Machine-learning estimates, not calculations

With ML-estimated r²SCAN+rVV10, we obtain for tetragonal TaNi<sub>2</sub>(001) on top of hexagonal Ru<sub>2</sub>B<sub>3</sub>(10-12) an ideal work of separation (W<sub>sep</sub>) of 4.55 J/m².